Wherever a method is named below, the value is a machine-learned estimate of what it would give, not a calculation or measurement. Some random noise has been added.

We report the estimated r2SCAN dopant segregation energy for a single Ru interstitial at the interface of Ge(001) with an overlayer of Yb3Si5 (remark: an idealized interface) as about -3.19 eV.
In this work, the binding energy for the Mg-on-Si substitution next to one Au atom in an interstitial position in SiGe (F-43m) (remark: all defects neutral) at the estimated HSE06 level is 1.47 eV.
For reference, the estimated r2SCAN relaxed separation work for the Ag(111)/IrO2(100) (rutile structure) junction incorporating Si at a coverage of 0.80 ML (remark: not checked against measurements) is 1.1 J/m2.
With estimated r2SCAN, the solute segregation energy (energy with the dopant at its preferred interface site less that with it in the semiconductor) for the NbRh3/Si(001) interface with interstitial Sc (remark: an idealized interface) is -2.71 eV.
The short answer is that the estimated r2SCAN+rVV10 relaxed separation work (lower of the values for leaving the impurity on the film or on the substrate) for the Mo(110)-on-polar orthorhombic hafnia-type ZrO2(210) interface carrying 1/4 ML of Cl (remark: this method failed a lab check: a work of adhesion's change between two substrates) is 0.6 J/m2.
If estimated HSE06 is used for polar orthorhombic HfO2 with an interstitial Nb atom sitting right next to Pd substituting for Hf, the resulting pair binding energy (neutral charge states, negative if unbound) is about 8.55 eV.
What does estimated HSE06 give for the incremental binding energy (separate cluster and interstitial minus the combined complex, all neutral) of a cluster of two Mg substituted next to a vacancy in Si with a single Na interstitial attached? 1.7 eV.
For a system consisting of interstitial Ti paired with one O atom in an interstitial position at nearest-neighbour distance in rutile SnO2, the estimated HSE06 defect binding energy (pair and separate parts all uncharged, positive means bound) is about 3.6 eV.
For one Te atom in place of a host O atom directly beside the Se-on-O substitution in Si2N2O, estimated HSE06 gives the neutral binding energy (referenced to the two isolated neutral defects, positive if pairing is favoured) as -0.6 eV.
When an extra Nb atom between lattice sites placed at the amorphous Y0.8Al0.2O1.5-on-Si(001) interface (remark: an idealized interface; a learned potential made the glass) is treated with estimated r2SCAN, the bulk-to-interface transfer energy (dopant energy at the best interface site minus that in the semiconductor) is -0.3 eV.
The table lists the estimated HSE06 neutral-pair binding energy for an extra C atom between lattice sites next to the Sc interstitial in La2O3 (P-3m1) as 2.8 eV.
The estimated HSE06 binding energy (separated minus paired, all defects neutral) for the Br_O substitutional defect and Bi substituting for La side by side in La2O3 (P-3m1) is -0.43 eV.
When NiAl(110) on Y-ended aluminium diboride-type YB2(0001) with B at a coverage of 0.50 ML between them (remark: not checked against measurements) is treated with estimated r2SCAN, the work of separation (relaxed separated slabs minus the joined interface, per unit area, with the impurity on its preferred side) is 2.6 J/m².
The estimated HSE06 number for the binding energy (neutral pair relative to its separate neutral parts, positive if bound) of a single Pd interstitial with W substituting for Ge as its nearest neighbour in SiGe is 1.1 eV.
In the estimated HSE06 description of substitutional Sn on the Mo site directly beside one Ru atom in place of a host Mo atom in bulk 2H-MoS2 (remark: all defects neutral), the pair binding energy is 0.6 eV.
When interstitial Ni where amorphous Lu0.8Ti0.2O1.6 meets Si(001) (remark: an idealized interface; a learned potential made the glass) is treated with estimated r2SCAN, the interfacial segregation energy is 0.3 eV.
In this work, the association energy (energy released on pairing, with all species neutral) for a defect pair in SiGe, ordered as zinc blende (the real alloy is random) with N at a site normally held by Si next to one Hf atom in place of a host Ge atom at the estimated HSE06 level is 2.6 eV.
Based on estimated HSE06, the neutral-pair binding energy for a pair of adjacent defects in BeO (P63mc) comprising the O monovacancy and one Ba atom in place of a host Be atom is estimated at 4.4 eV.
